compound & space group & system & functional & result \\
\hline
(012)-oriented SbRh$_2$Te$_3$ surface & Fmm2 & - & ML-r²SCAN & r²SCAN adsorption energy of CO -1.41 eV \\
(110)-oriented LiAgO surface & I4/mmm & - & an ML model of the study of adsorption in HSE06 (starting from r²SCAN's structures) & HSE06 adsorption energy of CO -0.71 eV \\
CaNiAl & Pbcm & (112) surface & an ML model of the study of adsorption in HSE06 (starting from r²SCAN+rVV10's structures) & HSE06 ΔE$_{ads}$(H) -0.81 eV \\
(001)-oriented Ga$_3$Ni$_3$Ir$_4$Pt$_2$ surface & P2/m & - & ML-r²SCAN & r²SCAN adsorption energy of NH$_3$ -0.97 eV \\
Ni6PdCu5 & Immm & (017) surface & ML-r²SCAN & energy of hydrogen adsorption with the regularized-restored SCAN (r²SCAN) functional -0.65 eV \\
(10-10)-oriented Zr$_9$CoBi$_4$Sb surface & P6$_3$/mcm & - & ML-RPBE & ΔE_S (RPBE) -2.93 eV \\
(100)-oriented B20 MnGe surface & - & - & ML-RPBE & ΔE_N (RPBE) 0.17 eV \\
(010)-oriented Fe$_2$Co surface & Cmcm & - & ML-r²SCAN & energy of nitrogen adsorption with the regularized-restored SCAN (r²SCAN) functional -0.94 eV \\
(111)-oriented CdMg$_3$Te$_4$ surface & P-43m & - & ML-RPBE & ΔE_Cl (RPBE) -0.31 eV \\
(0001)-oriented BaY$_2$Pt$_9$ surface & R-3m & - & an ML model of the study of adsorption in HSE06+D4 (starting from r²SCAN's structures) & N adsorption energy (HSE06+D4) 0.01 eV \\
(130)-oriented Ti$_5$Rh$_6$Au surface & Immm & - & ML-RPBE & ΔE_N (RPBE) -1.28 eV \\
(110)-oriented Ta$_2$O$_5$ surface & C2/c & - & an ML model of the study of adsorption in HSE06 (starting from r²SCAN's structures) & HSE06 adsorption energy of CO -0.33 eV \\
(110)-oriented Lu$_2$RuMn$_4$Ge$_2$ surface & I4/mmm & - & ML-r²SCAN & energy of chlorine adsorption with the regularized-restored SCAN (r²SCAN) functional -2.68 eV \\
Y2Ta3Ge4 & P21/c & (100) surface & an ML model of the study of adsorption in HSE06 (starting from r²SCAN's structures) & HSE06 ΔE$_{ads}$(H) -0.84 eV \\
BaAgGe3 & I4mm & (100) surface & ML-RPBE & ΔE_N (RPBE) 0.46 eV \\
(100)-oriented RhSnAl$_2$ surface & Pmma & - & ML-r²SCAN & energy of oxygen adsorption with the regularized-restored SCAN (r²SCAN) functional -1.40 eV \\